Surrogate-model predictions

## monolayer GeSe on Mo(110)
ML-r²SCAN+rVV10 with HSE06 band edges results
remark: this method failed a lab check
electron barrier: 0.96 eV

## tetragonal MgYInGeN$_4$ [I$\bar{4}$, #82]
ML-HSE06 results
predicted band gap: 2.84 eV

## non-crystalline Si–Y–Ca–O–N (26.3 at.% Si, 9.2 at.% Y, 6.3 at.% Ca, 29.1 at.% O and 29.1 at.% N)
ML-r²SCAN+rVV10 results
remark: a learned potential made the glass
density: 3.46 g/cm³

## tetragonal Ba$_9$Hg$_2$S$_9$ [I4/mmm, #139]
ML-r²SCAN+rVV10 results
formation energy: -2.12 eV/atom

## non-crystalline SiTeSe (atomic ratio Si:Te:Se = 38:3:59)
ML-r2SCAN results
remark: a learned potential made the glass
static dielectric constant: 6.25

## orthorhombic Sr$_3$AlP$_3$ [Cmce, #64], Ge atom occupying a P lattice site (Ge$_\text{P}$), at the allowed chemical potentials that minimize its formation energy
ML-r²SCAN+rVV10 with HSE06 band edges results
remark: further charges may be stable
formation energy with Fermi level in mid gap: 0.88 eV

## orthorhombic LaZn$_{14}$CoPd$_5$ [Pmmm, #47], (102)-oriented surface
ML-r2SCAN results
work function: 4.00 eV

## monolayer GaS on Os(10-10)
ML-r²SCAN+rVV10 with HSE06 band edges results
remark: this method failed a lab check
electron barrier: 0.90 eV

## interface between Mo$_2$N and ZnO(10$\bar{1}$0)
ML-r2SCAN results
interface energy: 1.09 J/m²

## Lu3HfCo3MoO13 [P-1], (001) surface
an ML model of the study of adsorption in HSE06 (starting from r²SCAN's structures) results
adsorption energy of H by HSE06: -1.08 eV

## film of Mo(110) on V$_2$O$_5$(001) (shcherbinaite type)
ML-r²SCAN+rVV10 with HSE06 band edges results
electron barrier: 0.38 eV

## a-Ti$_{0.9}$B$_{0.1}$O$_{1.19}$N$_{0.51}$/GaAs interface
ML-r²SCAN with hybrid band edges results
remark: a learned potential made the glass; this method failed a lab check
electron barrier: 0.32 eV

## orthorhombic Rb$_2$Ag$_4$S$_3$ [Cmmm, #65]
ML-r²SCAN+rVV10 results
bulk modulus: 33.2 GPa

## film of Ga(010) on LiNbO$_3$(11$\bar{2}$0) (lithium niobate type)
ML-r²SCAN+rVV10 with HSE06 band edges results
electron barrier: 0.65 eV

## orthorhombic YBiS$_3$ [Pna2$_1$, #33]
ML-r2SCAN results
electron effective mass: 1.17 m_e

## monolayer WS2 on In(101)
ML-r²SCAN+rVV10 with HSE06 band edges results
remark: this method failed a lab check
electron barrier: 0.35 eV

## PbZr4Se8 [R-3m]
ML-HSE06 results
predicted band gap: 0.00 eV

## hexagonal LaSbGeO$_6$ [P$\bar{6}$c2, #188]
ML-r²SCAN, quasi-harmonic to first order results
mean linear thermal expansion at 300 K by r2SCAN: 4.3 10⁻⁶/K

## TiHfSe4 [P2/m]
ML-r²SCAN+rVV10 results
remark: without LO-TO splitting
highest zone-center phonon: 273 cm-1

## CaZrSe3 [Pnma]
ML-r2SCAN results
electronic permittivity by r2SCAN: 9.6

## cubic SrSe(100)/cubic Si(100) junction, fit 3
ML-r²SCAN+rVV10 with HSE06 band edges results
valence offset (film less substrate): -1.62 eV

## BaO [P63/mmc], Na on Ba's site
ML-r²SCAN with HSE06 band edges results
remark: further charges may be stable
transition level above valence band (0/-1): 0.49 eV

## Li5AlCl8 [Cmmm], (100) surface
ML-r2SCAN results
surface energy: 0.18 J/m2

## non-crystalline B$_{37.4}$Ba$_{3.3}$O$_{59.3}$
ML-r²SCAN with HSE06's shift results
remark: a learned potential made the glass; this method failed a lab check
predicted Tauc gap: 7.35 eV

## monoclinic Hf$_3$Mg$_{11}$As$_4$Se$_{11}$ [P2$_1$/c, #14]
ML-r²SCAN+rVV10 results
mean lattice thermal conductivity with one isotope of each element at 300 K by the Boltzmann equation in r2SCAN: 2.59 W/(m K)

## rhombohedral AlGaRh$_9$Au$_9$ [R3m, #160]
ML-r2SCAN results
shear modulus: 48.4 GPa

## non-crystalline SbTeS (atomic ratio Sb:Te:S = 28:27:45)
ML-r2SCAN results
remark: a learned potential made the glass
static dielectric constant: 27.4

## Os(10$\bar{1}$0) contact to 1L-WSi$_2$N$_4$
ML-r²SCAN+rVV10 with HSE06 band edges results
remark: this method failed a lab check
electron barrier: 1.12 eV

## monoclinic Y$_5$N$_2$ [C2/c, #15]
ML-r2SCAN results
resistivity at 300 K: 136 μΩ cm

## tetragonal Dy$_2$Be$_2$SnO$_7$ [P$\bar{4}$2$_1$m, #113], (100)-oriented surface, from the bulk band edges
ML-HSE06 results
remark: 4f levels left out
ionization potential: 7.02 eV

## amorphous La73Sc27 oxide
ML-r2SCAN results
remark: a learned potential made the glass
static dielectric constant: 25.3

## monoclinic Hf$_3$ScN$_2$ [Pm, #6], (102)-oriented surface
an ML model of the study of adsorption in HSE06+D4 (starting from r²SCAN+rVV10's structures) results
adsorption energy of O by HSE06+D4: -3.72 eV